Crystal  Space group  Method  Plasma frequency ωp [eV]
Ac3Fe3Bi3Pt15Rh  F222  ML-r2SCAN  2.29